At the ML-r²SCAN+U level, Cu1 F6 Mo1 in No. 148 shows a formation energy of -2.38 eV atom⁻¹.

According to ML-r²SCAN with HSE06 band edges, K vacancy in KNd2NbO6 in P21/c (in the growth that favours it most) (remark: further charges may be stable) has a formation energy with the Fermi level at midgap of 0.02 eV.

According to ML-r²SCAN+rVV10 with HSE06 band edges, monolayer phosphorene on VN(100) (remark: this method failed a lab check) has an n-type Schottky barrier height of 0.21 eV.

According to ML-RPBE, the Hf5 N6 Zr1(001) surface in No. 12 has a hydrogen adsorption energy calculated with the RPBE functional of -0.87 eV.

According to ML-r²SCAN with HSE06 band edges, the hydrogen interstitial in Ba2 Nb2 O7 in No. 36 (remark: further charges may be stable) has a transition level ε(0/-) measured from the VBM of 3.98 eV.

At the ML-DFT (PBEsol) level, Li1 Rb1 Si1 Zn2 in No. 225 shows a bulk resistivity at room temperature of 35.6 μΩ-cm.

According to ML-r²SCAN+rVV10 with HSE06 band edges, HfSe$_2$ monolayer on a Ta$_2$Se electrode (remark: this method failed a lab check) has an n-type Schottky barrier height of 0.18 eV.

According to an ML model of a dielectric-dependent hybrid+SOC, the interface of β-AlIn$_x$Ga$_{1-x}$O$_3$ (x = 0.25) with β-(In$_x$Ga$_{1-x}$)$_2$O$_3$ (x = 0.125), strained to β-AlGaO$_3$ (001) (remark: this method failed a lab check) has an electron barrier from β-AlIn$_{0.25}$Ga$_{0.75}$O$_3$ into β-In$_{0.25}$Ga$_{1.75}$O$_3$ of -0.75 eV.

According to ML-r²SCAN+rVV10, monolayer BiOBr on Ta(111) has an unrelaxed work of separation W$_{sep}$ of 0.83 J/m².

According to ML-r²SCAN+U, the O14 P4 Ra1 V2(100) surface in No. 2 (from the bulk band edges) has a VBM depth below vacuum of 6.60 eV.

At the ML-r²SCAN+rVV10 level, Ag1 Cs1 Te3 Zr1 in No. 11 shows an estimated bandgap of 0.32 eV.

According to ML-DFT (r2SCAN), the Ge1 Sc1 Zn1(102) surface in No. 62 has a γ$_{surf}$ of 1.25 J/m².